Estimates for ideal, clean interfaces

At the ML-r2SCAN+rVV10 level, Tm (0001) [P6$_3$/mmc] deposited on Re (0001) [P6$_3$/mmc] shows a work of separation of 4 J/m². According to ML-r2SCAN+rVV10, YSF (0001) [P6$_3$/mmc] deposited on Ge$_2$As$_2$Te$_5$ (0001) [P-3m1] has a work of separation of 0.4 J/m².